MoPt₂B₂ (Cmmm), (0 4 1) facet
functional: ML-r2SCAN
surface energy γ: 1.7 J m⁻²

Rb₃Y₆SbBr₁₃ (Pna2₁)
functional: ML-r²SCAN+rVV10
hole effective mass: 4 m0

Al₀.₈₆La₀.₁₄O₁.₅ glass
functional: ML-r²SCAN with HSE06's shift
remark: a learned potential made the glass; this method failed a lab check
predicted Tauc optical gap: 6.3 eV

Al₀.₄Ta₀.₃₅Y₀.₂₅O₁.₈₅ glass
functional: ML-r2SCAN
remark: a learned potential made the glass
predicted energy gap including band tails: 4.0 eV

P2SiO5 (I41/amd), (100) surface
functional: ML-r2SCAN
ionisation energy: 6.6 eV

hexagonal SrAg₅(101̄0)/hexagonal Tm(101̄0) junction
functional: ML-r²SCAN+rVV10
remark: this method failed a lab check
interface separation energy: 2.5 J m⁻²

Ni3Se5 (C2/m)
functional: ML-r²SCAN+rVV10
predicted band gap: 0.0 eV

KHf₂Pr₄ (Pnma), (1 0 0) facet
functional: ML-r2SCAN
work function: 2.4 eV

Rb₃CoCl₆ (P31m)
functional: ML-r²SCAN+U
predicted band gap: 1.5 eV

HgSb₂S₄ (C2/m), (1 0 0) facet, from the bulk band edges
functional: ML-HSE06
ionisation energy: 5.7 eV

Y3CdNiPt2Au7 (P-62m)
functional: ML-r2SCAN
predicted band gap: 0.0 eV

BaCdGa₄O₈ (P3̄1m)
functional: ML-vdW-DF-cx
formation energy: -2.0 eV/atom

C2/m Hf2Te(001) on I4mm Pb2ZrTiO6(110) [perovskite (100)]
functional: ML-r²SCAN+rVV10 with HSE06 band edges
remark: this method failed a lab check
electron barrier height: 0.4 eV

BaY2Zn6 (P6/mmm)
functional: ML-r2SCAN
plasma frequency: 4.2 eV

Sr2In2S3 (I213)
functional: ML-HSE06
predicted band gap: 0.7 eV

monolayer GeSe on Cu(110)
functional: ML-r²SCAN+rVV10 with HSE06 band edges
remark: this method failed a lab check
electron barrier height: 0.9 eV

Nb (Im-3m), dilute O solute
functional: ML-r2SCAN
impurity solution energy relative to its pure element: -2.8 eV

Pnma BiF3(010) on Fm-3m CaO(100)
functional: ML-r²SCAN+rVV10 with HSE06 band edges
VBO (BiF₃ relative to CaO): -2.3 eV

Y5SrS4 (I4/m), (101) surface
functional: ML-r2SCAN
surface energy γ: 0.9 J m⁻²

Ac₂BiNpSe₈ (P1̄)
functional: ML-r2SCAN
hole effective mass: 1.5 m0

CsCr(CO₃)₂ (R3̄)
functional: ML-r²SCAN+U
hole effective mass: 6 m0

amorphous Si64Pt17Zr11P8 oxynitride with 39% N
functional: ML-r²SCAN+rVV10
remark: a learned potential made the glass
mass per unit volume: 4.0 g/cm3

c-BN(001)/Pt₃Zn interface
functional: ML-r²SCAN with HSE06 band edges
remark: this method failed a lab check
electron barrier height: 3.6 eV

C₆H₁₀N₁₈O₂ (P1̄), Al-on-C substitution (Al_C)
functional: ML-HSE06
remark: further charges may be stable
(0/-) level relative to the valence band maximum: 1.6 eV

CuAu(101) on TiO2-ended BaTiO3(001) (cubic perovskite structure)
functional: ML-r²SCAN+rVV10
remark: this method failed a lab check
work of interfacial separation per unit area: 1.1 J m⁻²

AlGaAs₂(110)/TiIr₃ interface
functional: ML-r²SCAN with HSE06 band edges
remark: this method failed a lab check
electron barrier height: 0.8 eV

Y5Ta2O12 (Pm)
functional: ML-r2SCAN
CBM effective mass: 3 m0

BaIn₃Si (Cmcm)
functional: ML-r2SCAN
formation energy: -0.4 eV/atom

Co(0001) on MgF2(100) (rutile structure)
functional: ML-r²SCAN+rVV10 with HSE06 band edges
electron barrier height: 3.0 eV

Sc₂Pt₂GeAs₃ (Cm)
functional: ML-r2SCAN
formation energy: -0.9 eV/atom

AlGa2WN5 (R-3)
functional: ML-r2SCAN
predicted band gap: 1.7 eV

Ag₂SnTe₂ (C2/c)
functional: ML-r²SCAN+rVV10
hole effective mass: 0.25 m0